Properties predicted by machine learning for materials that may not exist (not calculations)

When Se46Ge29S18Ga7 glass is calculated with ML-r²SCAN+D3 (remark: a learned potential made the glass), the formation energy E_f is -0.3 eV/atom.

When amorphous Ge82La18 oxynitride with 16% N is calculated with ML-r2SCAN (remark: a learned potential made the glass), the formation energy E_f is -2.1 eV/atom.